Read every value below as a machine-learned estimate of what the stated method would give, not as a calculation or measurement. Some random noise has been added.

In the case of the YPd3/Si(001) interface with a single chromium interstitial (remark: an idealized interface), the interfacial segregation energy from ML-r2SCAN is about -1.77 eV.
If ML-r2SCAN is used for lithium at an interstitial site at the Si(001) face beneath a layer of CuS2 (remark: an idealized interface), the resulting dopant segregation energy (positive if the dopant prefers the semiconductor interior to every interface site) is about -1.27 eV.
Within the ML-r2SCAN approximation, the best-site segregation energy (interface minus semiconductor interior) for the Zr_i defect in the interfacial region of Hf0.7Ga0.3O1.85/SiGe3(001) (remark: an idealized interface; a learned potential made the glass) takes the value -5.2 eV.
Based on ML-r2SCAN, the bulk-to-interface transfer energy (dopant energy at the best interface site minus that in the semiconductor) for an extra chromium atom between lattice sites at the interface between In and Si(110) (remark: an idealized interface) is estimated at -0.8 eV.
The value we adopt for the ML-r2SCAN segregation energy (dopant energy at the best interface site minus that inside the semiconductor) of La on Ge(001) with the gallium-on-Ge substitution at the interface (remark: an idealized interface) is -0.9 eV.
The ML-r2SCAN dopant segregation energy (best interface site relative to the semiconductor interior, negative if the interface is preferred) for ScPd on Ge(001) with a substitutional boron atom at the interface (remark: an idealized interface) is -0.64 eV.
We consider nitrogen on a host lattice site at the interface of YIr on Si(001) (remark: an idealized interface), for which the ML-r2SCAN segregation energy per dopant atom is -1.9 eV.
Within the ML-r2SCAN approximation, the segregation energy per atom (most stable interface position minus a position inside the semiconductor) for chromium at an interstitial site placed at the Si0.9Ge0.1O2-on-Si(001) interface (remark: an idealized interface; a learned potential made the glass) takes the value about 0.32 eV.
The ML-r2SCAN value of the bulk-to-interface segregation energy for the Pd2Ge (Fe2P type)/SiGe(001) interface with indium on the Si sublattice (remark: an idealized interface) is -1.3 eV.
Density functional theory with ML-r2SCAN puts the segregation energy (dopant energy at the best interface site minus that inside the semiconductor) for the nitrogen interstitial sitting between the Pb film and the Si(001) surface (remark: an idealized interface) at about -1.8 eV.
Using ML-r2SCAN, we find that the segregation energy per dopant atom for boron at an interstitial site at the interface of TaGe2 (CrSi2 type) on Si(001) (remark: an idealized interface) is -3.4 eV.
Entry for NbGe2 on SiGe(110) with zinc on a host lattice site at the interface (remark: an idealized interface): ML-r2SCAN interface segregation energy (referenced to the dopant inside the semiconductor, negative if the best interface site attracts it) = -1.5 eV.
System: substitutional magnesium at the Tl/SiGe(001) interface (remark: an idealized interface); functional: ML-r2SCAN; interface segregation energy: about -1.1 eV.
In this work, the best-site segregation energy for interstitial chlorine at the SiGe(001) face beneath a layer of Pt2Si (remark: an idealized interface) at the ML-r2SCAN level is about -3.23 eV.
